Estimates from a network trained on simulations for possibly hypothetical materials (not first-principles results):

Q: What does ML-r2SCAN give for NiMn2Te4 (space group C2/m, No. 12)?
A: The shear modulus is 24 GPa.

Q: What does ML-RPBE give for the (10-12) surface plane of Hf3B2Te (space group P63/mmc, No. 194)?
A: The N adsorption energy (RPBE) is -2.1 eV.

Task: estimate the ML-r2SCAN result for the (101) surface plane of HfCuSiP (space group P4/nmm, No. 129).
Answer: surface energy per unit area 1.7 J m⁻²

Q: What does ML-r2SCAN give for Pt2HfSe6 (space group P-31m, No. 162)?
A: The average lattice thermal conductivity κ_L at 300 K without isotope scattering (Boltzmann transport equation, r2SCAN) is 15 W/mK.

Task: estimate the ML-r²SCAN+rVV10 result for amorphous 63.7SiO2-27.4Y2O3-8.9ZrO2 (mol%) (remark: a learned potential made the glass).
Answer: Young's modulus 93 GPa

Task: estimate the ML-r2SCAN result for Ag2ZrF6 (space group P42/mnm, No. 136).
Answer: formation energy -2.8 eV/atom

Q: What does ML-r2SCAN give for SiO2/HfO2 (amorphous, oxide dipole layer with Ho/Po = 75/25) (remark: a learned potential made the glass; this method failed a lab check; the HfO2 is largely crystalline)?
A: The shift in threshold voltage is -0.66 V.

Q: What does an ML model of the study of adsorption in HSE06 (starting from r²SCAN's structures) give for the (102) surface plane of Rb3P11 (space group Pbcn, No. 60)?
A: The CO adsorption energy (HSE06) is -0.1 eV.

Q: What does ML-r²SCAN+D4 give for Li2SiSeS2 (space group Cmc21, No. 36)?
A: The incompressibility is 38 GPa.

Q: What does ML-r2SCAN give for SrZn(LuO3)F (space group P-1, No. 2)?
A: The high-frequency dielectric constant ε_∞ is 3.4.

Task: estimate the ML-r²SCAN+rVV10 result for amorphous Ir68Si17Ti15 oxide (remark: a learned potential made the glass).
Answer: per-atom formation energy -2.0 eV/atom

Task: estimate the ML-HSE06 result for Mn4Au2Pd3 (space group C2/m, No. 12).
Answer: predicted bandgap 0.0 eV

Q: What does ML-r²SCAN+rVV10 give for NaAlSnS4 (space group I-4, No. 82)?
A: The average lattice thermal conductivity κ_L at 300 K without isotope scattering (Boltzmann transport equation, r2SCAN) is 1.8 W/mK.

Q: What does ML-r2SCAN give for Na2Sc6CrAsS10 (space group P-1, No. 2)?
A: The hole mass is 1.4 mₑ.

Q: What does ML-r²SCAN+rVV10 give for a-Ti18Se52S30 (remark: a learned potential made the glass)?
A: The per-atom formation energy is -0.5 eV/atom.

Task: estimate the ML model of the study of adsorption in HSE06 (starting from r²SCAN's structures) result for the (11-20) surface plane of LaGa2Sc3O9 (space group P63, No. 173).
Answer: OH adsorption energy (HSE06) 1.0 eV

Q: What does ML-r2SCAN give for amorphous Se76Sr24 oxide (remark: a learned potential made the glass)?
A: The ΔE_form is -1.8 eV/atom.

Q: What does ML-r²SCAN+rVV10 give for Au(111) on Mg-ended KMgF3(001) (cubic perovskite structure) (remark: this method failed a lab check)?
A: The work of separation is 0.5 J m⁻².

Task: estimate the ML-r²SCAN+rVV10 result for the (10-10) surface plane of Ba3GaN3 (space group P63/m, No. 176).
Answer: E_vac − E_VBM 2.4 eV

Task: estimate the ML-r²SCAN+rVV10 result for Al3Sc(111) on WO3(010) (monoclinic tungsten trioxide structure) (remark: this method failed a lab check).
Answer: work of separation 1.7 J m⁻²

Q: What does ML-r²SCAN+rVV10 with HSE06 band edges give for Rb vacancy in RbHoS2 (space group R-3m) (in the growth that favours it most) (remark: further charges may be stable)?
A: The formation energy with the Fermi level at midgap is -0.1 eV.

Task: estimate the ML-r2SCAN result for Na2ZnTe2 (space group Pbcn).
Answer: incompressibility 24 GPa

Q: What does ML-r2SCAN give for SiO2/HfO2 (amorphous, oxide dipole layer with In/Th = 50/50) (remark: a learned potential made the glass; this method failed a lab check; the HfO2 is largely crystalline)?
A: The shift in threshold voltage is -0.21 V.

Q: What does ML-DD-r²SCANH with spin-orbit coupling give for Zn2GeP2Se (space group I-4m2, No. 119)?
A: The predicted bandgap is 1.5 eV.